Sr4PtGa5 intermetallic (P4/mmm, No. 123) by ML-DFT-r2SCAN → transverse contraction ratio 0.257
Y4Ni3Ge6Pt3Rh3 (P4/mmm) by ML-DFT-r2SCAN → R(550 nm) 49.4 %
copper cadmium fluoride (CuCd3F8) (C222, No. 21) by ML-r2SCAN+U shifted to the HSE06 gap → threshold energy for direct absorption of 1 per micrometer 5.43 eV
Cu2BeGeS4 (I-42m), Be on Ge's site by ML-DD-RSH-CAM (remark: further charges may be stable) → (-/0) acceptor level below the conduction band 1.46 eV
manganese platinum silicide (Mn3Pt3Si2) (R3m, No. 160) by ML-DFT-r2SCAN → minimum reflectance of the dip 41.7 %
Ca3Cu5O12F (P2_1, No. 4) by ML-r2SCAN+U shifted to the HSE06 gap → static refractive index n(0) 2.46
YRh2 intermetallic (P4/nmm, No. 129) by ML-r2SCAN+rVV10 → theoretical density 9.2 g/cm^3
SnNaP2S6 (P-1, No. 2), for T = 300 K by ML-DFT-r2SCAN → κ_ph ∥ c 0.60 W/mK
Y2PdAu3Al4 intermetallic (P-4m2, No. 115) by ML-DFT-r2SCAN → small-sphere absorption in water over the 700–1350 nm range 5.44 μm²/μm³
CaGa2Fe2Pd intermetallic (P3m1, No. 156) by ML-DFT-r2SCAN → plasma frequency along the direction where it is highest 4.32 eV
strontium vanadium oxide (SrVO3) (P1, No. 1) by ML-r2SCAN+U shifted to the HSE06 gap → static refractive index n(0) 2.50
rubidium copper calcium fluoride (RbCuCaF6) (P312, No. 149) by ML-r2SCAN shifted to the HSE06 gap → ordinary-ray index of refraction at a wavelength of 589 nm 1.50
Cu(001) deposited on BaSO4(001) by ML-r2SCAN+rVV10 (remark: this method failed a lab check) → interfacial work of adhesion (bounded above by 2γ of the metal) 0.50 J m-2
Pd4Ni2Mg3 intermetallic (C2/m, No. 12) by ML-DFT-r2SCAN → SOC-corrected formation energy -0.42 eV per atom
CaAu7Ga5 intermetallic (Imm2, No. 44) by ML-DFT-r2SCAN → elastic stiffness constant C44 20.2 GPa
scandium gold oxide (ScAuO2) (Immm, No. 71), for T = 300 K by ML-DFT-r2SCAN → lattice contribution to the thermal diffusivity 7.1 mm²/s